Estimates for ideal, clean interfaces

[surrogate r2SCAN+rVV10] ScNi2(111)/ZnTe(111)B junction (remark: this method failed a lab check: work of separation): work of separation = 2 J/m²
[surrogate r2SCAN+rVV10] Zr5Ge3(10-10)/Bi2In4S9(100) junction (remark: this method failed a lab check: work of separation): work of separation = 1.9 J/m²
[surrogate r2SCAN+rVV10] LaSb(100)/PrBr3(11-20) junction (remark: this method failed a lab check: work of separation): work of separation = 0.3 J/m²
[surrogate r2SCAN+rVV10] NbRu(110)/RbHoS2(10-11) junction (remark: this method failed a lab check: work of separation): work of separation = 1.3 J/m²